Properties predicted by machine learning for real and hypothetical materials:

According to ML-r2SCAN meta-GGA, the crystalline HfVN<sub>2</sub>/amorphous HfO<sub>2</sub> interface, with 4.5 interfacial O atoms per nm² (remark: a learned potential made the glass) has a rigid work of separation of 4.68 J m⁻².
At the ML-r2SCAN meta-GGA level, crystalline Zr3TaC4 on amorphous Al2O3 with 7 O/nm² between them (remark: a learned potential made the glass) shows a rigid work of separation of 1.63 J m⁻².
According to ML-r2SCAN meta-GGA, the CaRu/amorphous ZrO<sub>2</sub> interface (remark: a learned potential made the glass) has a rigid work of separation of 2.83 J m⁻².
At the ML-r2SCAN meta-GGA level, the crystalline NbTcC<sub>2</sub>/amorphous HfSiO<sub>4</sub> interface (remark: a learned potential made the glass) shows a rigid work of separation of 0.89 J m⁻².